ML estimates (not calculations).

| crystal | method | remark | hole barrier from the first layer into the second [eV] |
|---|---|---|---|
| β-Ga2O3/β-AlGaO3 interface, strained to β-Al1.25Ga0.75O3 (001) | an ML model of a dielectric-dependent hybrid + spin-orbit coupling | this method failed a lab check | 0.1 |
| β-AlGaO3/β-AlInxGa1−xO3 (x = 0.5) interface, strained to β-Al0.5Ga1.5O3 (001) | an ML model of a dielectric-dependent hybrid + spin-orbit coupling | this method failed a lab check | -0.3 |
| SrSnO3/LaAlxSc1−xO3 (x = 0.25) interface, strained to LaScO3 (001) | an ML model of a dielectric-dependent hybrid + spin-orbit coupling | this method failed a lab check | -0.7 |
| BaSnO3/KNbO3 interface, strained to PrScO3 (001) | an ML model of a dielectric-dependent hybrid + spin-orbit coupling | this method failed a lab check | -0.6 |
| PbHfxGe1−xO3 (x = 0.75)/SrZrO3 interface, strained to LaScO3 (001) | an ML model of a dielectric-dependent hybrid + spin-orbit coupling | this method failed a lab check | 1.2 |
| Na0.5Ag0.5TaO3/SrSn0.5Ti0.5O3 on NaTaO3(001) | an ML model of a dielectric-dependent hybrid + spin-orbit coupling | this method failed a lab check | 0.9 |
| BaGeO3/BaxPb1−xSnO3 (x = 0.5) interface, strained to BaSnO3 (001) | an ML model of a dielectric-dependent hybrid + spin-orbit coupling | this method failed a lab check | 0.3 |
| KTaxSb1−xO3 (x = 0.25)/AgNbO3 interface, strained to NdScO3 (001) | an ML model of a dielectric-dependent hybrid + spin-orbit coupling | this method failed a lab check | -1.1 |
| SrHfO3/BaSnO3 on Ca0.5Pb0.5HfO3(001) | an ML model of a dielectric-dependent hybrid + spin-orbit coupling | this method failed a lab check | 0.1 |
| La0.5Y0.5ScO3/LaSc0.25Y0.75O3 on SrTiO3(001) | an ML model of a dielectric-dependent hybrid + spin-orbit coupling | this method failed a lab check | 0.0 |
| PbTiO3/AgNbO3 interface, strained to PbZr0.75Sn0.25O3 (001) | an ML model of a dielectric-dependent hybrid + spin-orbit coupling | this method failed a lab check | 0.3 |
| LaxBi1−xInO3 (x = 0.5)/Ba0.5Sr0.5Sn0.25Ti0.75O3 interface, strained to SrTiO3 (001) | an ML model of a dielectric-dependent hybrid + spin-orbit coupling | this method failed a lab check | 0.9 |